Machine-learning estimates for materials that may not exist.

ML-HSE06 hybrid DFT run on tetragonal BaGd2GeO5 [P4/mbm] finished: predicted band gap with spin-orbit coupling = 3.35 eV
ML-r2SCAN meta-GGA run on tetragonal Ti2BPtCu2Al2 [P-4m2] finished: predicted band gap with spin-orbit coupling = 0.00 eV
ML-r2SCAN meta-GGA run on cubic Pt3H2As2 [I2_13] finished: predicted band gap with spin-orbit coupling = 0.01 eV
ML-r2SCAN+U+rVV10 run on monoclinic copper rhenium chloride Cu2ReCl6 [Cm] finished: predicted band gap with spin-orbit coupling = 1.09 eV
ML-HSE06 hybrid DFT run on trigonal zirconium scandium indium selenide Zr3ScInSe9 [P3m1] finished: predicted band gap with spin-orbit coupling = 0.99 eV
ML-r2SCAN meta-GGA run on trigonal intermetallic Sc7Hf2 [P-31m] finished: predicted band gap with spin-orbit coupling = 0.00 eV
ML-r2SCAN meta-GGA run on monoclinic thallium lithium sulfide TlLi7S4 [P2_1/m] finished: predicted band gap with spin-orbit coupling = 2.66 eV
ML-r2SCAN+rVV10 run on Ba5Sn2Bi2 [Cmce] finished: predicted band gap with spin-orbit coupling = 0.04 eV